Estimates, from a fitted model

# ML-estimated fundamental gap [eV]; ML-estimated melting point [K]; ML-estimated energy of formation [eV/atom]
AgCuF3 is 2.88 889 -1.57
Sr3Al2Se6 is 3.06 1340 -1.76
Cs6Cd6CoSe10 is 2.16 1138 -1.00
CsSe6Sn2Tm (R-3m, No. 166) is 1.66 1145 -1.04
Tl6TeI4 is 1.77 727 -0.52
Rb4CuI3Br3 is 2.82 694 -1.53
NiTaO3 is 2.71 2010 -2.35
AlH3OI3 is 4.62 432 -0.88
BAlSb1.98Sn0.02 is 1.17 1170 0.03
Cs0.3Rb0.7SnI3 is 1.49 651 -0.99
Cs3Zr2Cu3S7 is 1.99 1397 -1.37
K2CeAg2.9Li0.1Te4 is 1.19 1128 -0.94
DyMn4La3O10 (Cm, No. 8) is 2.98 1920 -3.02
Sn0.93W0.07Se1.38S0.62 is 1.25 905 -0.44
NaSiAsSe4 is 2.08 747 -0.59
AgRhSi0.05Sn0.95S4 is 1.18 1203 -0.50
La2MnO4 (Fd-3m, No. 227) is 3.21 1981 -3.28
CsKCl2 is 8.18 924 -2.28
CaAs2Se6 is 1.52 809 -0.51
Gd3SbO7 is 4.71 2284 -3.24
KFe2BO5 is 2.10 1403 -2.06
Cs2GaInSe4 is 2.68 1096 -1.13
Cs2Pt0.98W0.02Br6 is 1.82 819 -1.21
Li2Ge0.95Si0.05PbS4 is 2.45 1127 -0.91